Calculated results with some random noise added

Crystal, Space group, System, Functional, Remark, Result
HfZrO4, Pc, "substitutional La on the Zr sublattice next to a H interstitial, an ordered alloy", approximate HSE06, -, transition level above valence band (0/-2) 3.83 eV
2H-MoS2, -, complex of Cl substituting for S and a Mo vacancy, approximate HSE06, -, "-1/-2 level, VBM-referenced 0.96 eV"
cubic diamond (C), -, As_C-Be_C pair, approximate HSE06, -, energy of the +1/0 transition above the valence band top 1.13 eV
silicon, -, C_i-F_i complex, approximate HSE06, at or just beyond a band edge in HSE06, +2/0 thermodynamic level (from VBM) -0.4 eV
ZB GaAs, -, complex of the As vacancy and a H interstitial, approximate HSE06, v_As–H_i(-2) can rearrange into a lower defect; v_As–H_i can rearrange into a lower defect, transition level above valence band (0/-2) 1.03 eV
cubic BAs, -, first-neighbour pair formed by a vacancy left by a missing As atom and the C-on-As substitution, approximate HSE06, C_As–v_As(0) can rearrange into a lower defect; C_As–v_As(-1) can rearrange into a lower defect, ε(0/-1) − E_V 1.21 eV
orthorhombic Si2N2O, -, vacancy on the Si sublattice immediately neighbouring the O_N substitutional defect, approximate HSE06, O_N–v_Si can rearrange into a lower defect, transition level for -1/-2 relative to the VBM 3.02 eV
anatase TiO2, I41/amd, N_O substitutional defect in the first coordination shell of F at a site normally held by O, approximate HSE06, F_O–N_O(+6) has rearranged away from the named sites; F_O–N_O(+6) may not be converged, location of ε(+6/0) above the valence band edge 2.22 eV